# A fitted model's guesses for known or invented materials

ML-HSE06 with spin–orbit coupling run on In₀.₆₈₇₅Ga₀.₃₁₂₅As₀.₈₁₂₅P₀.₁₈₇₅/Al₀.₆₂₅Ga₀.₃₇₅As₀.₅Sb₀.₅ on a (001) Hg₀.₂₅Mg₀.₇₅Se substrate (remark: this method failed a lab check) finished: hole barrier from the first layer into the second = -0.2 eV
ML-HSE06 with spin–orbit coupling run on In0.0625Al0.9375As0.6875P0.3125/Al0.5Ga0.5As on InP(001) (remark: this method failed a lab check) finished: hole barrier from the first layer into the second = -0.3 eV
ML-HSE06 with spin–orbit coupling run on Ga₀.₈₁₂₅In₀.₁₈₇₅As/Al₀.₆₂₅In₀.₃₇₅P on a (001) InP substrate (remark: this method failed a lab check) finished: hole barrier from the first layer into the second = 0.6 eV
ML-HSE06 with spin–orbit coupling run on In0.3125Al0.6875N/In0.1875Ga0.8125N on ZnO(0001) (remark: this method failed a lab check) finished: hole barrier from the first layer into the second = -0.2 eV
ML-HSE06 with spin–orbit coupling run on Ga₀.₆₂₅Al₀.₃₇₅As/Ge on a (110) Si₀.₂₅Ge₀.₇₅ substrate (remark: this method failed a lab check) finished: hole barrier from the first layer into the second = -0.8 eV
ML-HSE06 with spin–orbit coupling run on Ga₀.₅In₀.₅As/GaN on a (101̄0) GaN substrate (remark: this method failed a lab check) finished: hole barrier from the first layer into the second = 1.1 eV
ML-HSE06 with spin–orbit coupling run on Ge₀.₉₃₇₅Si₀.₀₆₂₅/Ge₀.₅₆₂₅Si₀.₄₃₇₅ on a (110) Si₀.₀₃₁₂₅Ge₀.₉₆₈₇₅ substrate (remark: this method failed a lab check) finished: hole barrier from the first layer into the second = 0.2 eV
ML-HSE06 with spin–orbit coupling run on Ga₀.₁₈₇₅Al₀.₈₁₂₅As/Ga₀.₉₃₇₅Al₀.₀₆₂₅Sb on a (001) In₀.₁₂₅Al₀.₈₇₅Sb substrate (remark: this method failed a lab check) finished: hole barrier from the first layer into the second = -0.6 eV
ML-HSE06 with spin–orbit coupling run on Sn₀.₁₂₅Ge₀.₈₇₅/Ge₀.₀₆₂₅Si₀.₉₃₇₅ on a (110) Si₀.₇₁₈₇₅Ge₀.₂₈₁₂₅ substrate (remark: this method failed a lab check) finished: hole barrier from the first layer into the second = 1.2 eV
ML-HSE06 with spin–orbit coupling run on Hg₀.₁₈₇₅Zn₀.₃₁₂₅Cd₀.₅S/Ga₀.₅In₀.₅As on a (001) GaAs substrate (remark: this method failed a lab check) finished: hole barrier from the first layer into the second = -1.4 eV
ML-HSE06 with spin–orbit coupling run on In0.4375Ga0.5625P/Si0.375Ge0.625 on Ge(110) (remark: this method failed a lab check) finished: hole barrier from the first layer into the second = -0.8 eV
ML-HSE06 with spin–orbit coupling run on In₀.₃₁₂₅Ga₀.₆₈₇₅As₀.₅P₀.₅/Al₀.₁₈₇₅In₀.₈₁₂₅As on a (110) InAs substrate (remark: this method failed a lab check) finished: hole barrier from the first layer into the second = 0.2 eV